# Properties predicted by machine learning for materials that may not exist (not first-principles results)

interface of In$_{0.9375}$Al$_{0.0625}$As$_{0.5}$P$_{0.5}$ with InAlAs (18.75% In), (001) orientation, at the in-plane lattice constant of InP by ML-HSE06 with spin–orbit coupling (remark: this method failed a lab check) → barrier height for holes going from In$_{0.9375}$Al$_{0.0625}$As$_{0.5}$P$_{0.5}$ to In$_{0.1875}$Al$_{0.8125}$As 0.15 eV
interface of Al$_{0.5}$Ga$_{0.5}$As$_{0.75}$Sb$_{0.25}$ with GaSb, (001) orientation, at the in-plane lattice constant of GaAs$_{0.6875}$Sb$_{0.3125}$ by ML-HSE06 with spin–orbit coupling (remark: this method failed a lab check) → barrier height for holes going from Al$_{0.5}$Ga$_{0.5}$As$_{0.75}$Sb$_{0.25}$ to GaSb -0.95 eV